Calculated results with some random noise added

We ran approximate r²SCAN on Br interstitial migration in zinc(II) sulfide (F4̄3m, #216) (zinc-blende, charge state +1) and found that its migration barrier (in all three dimensions) is 1.17 eV.
We ran approximate r²SCAN on B interstitial migration in gallium(III) phosphide (charge state +1) and found that its migration barrier (in all three dimensions) is 1.12 eV.
When Co interstitial migration in boron nitride (F4̄3m, #216) (zinc-blende, charge state +1, unpaired electrons: 2) is calculated with approximate r²SCAN, the migration barrier (in all three dimensions) is 1.19 eV.
When He interstitial migration in lithium tantalate (R3c, #161) (rhombohedral, charge state 0) is calculated with approximate HSE, the migration barrier (in all three dimensions) is 1.23 eV.
When Fe migration by the interstitial mechanism in C (Fd-3m) (diamond-cubic, charge 0, unpaired electrons: 2) is calculated with approximate r²SCAN, the migration barrier (in all three dimensions) is 0.75 eV.
When Na interstitial migration in zirconium oxide (P4₂/nmc, #137) (tetragonal, charge state +1) is calculated with approximate r²SCAN (remark: With this defect the whole of the smaller supercell can distort from the tetragonal structure, and fall in r2SCAN by 0.2 eV; The lowest form's or the saddle's largest moves, in the smaller cell and then in HSE06, add up to over 0.8 Å, so HSE06's value is less sure), the migration barrier (in all three dimensions) is 3.01 eV.
When diffusion of Ge-site Sn via Ge vacancies in germanium (charge state -1, unpaired electrons: 1) is calculated with approximate HSE (remark: At the lowest form or the saddle a carrier is only weakly bound, and spreads over much of the supercell; The program warned of excitonic_instability at the lowest form or on the highest hop, so an electronic state may not be the lowest), the migration barrier (in all three dimensions) is 0.75 eV.
We ran approximate HSE on diffusion of Ca-site Be via Ca vacancies in calcium fluoride (Fm3̄m, #225) (fluorite-type, charge state -2) and found that its migration barrier (in all three dimensions) is 1.52 eV.